Formula; Symmetry; Functional; Cohesive energy Ec [eV atom⁻¹]
zinc calcium oxide (ZnCaO2); P4_12_12; ML-r2SCAN meta-GGA; 4.7
LuPo; Fm-3m; ML-r²SCAN+rVV10; 4.3